Machine-learning estimates, not calculations

[surrogate r2SCAN+rVV10] Fm-3m Ir(110) on Fm-3m CaO(100) (remark: this method failed a lab check: work of separation): work of separation (WoS) = 1.22 J/m^2